Task: estimate the ML-HSE06 result for Li4O7P2 (P-1, #2).
Answer: high-frequency dielectric constant 2.3

Task: estimate the ML-r2SCAN result for the (121) surface of LaTeS (Pnma).
Answer: E_surf 0.5 J/m2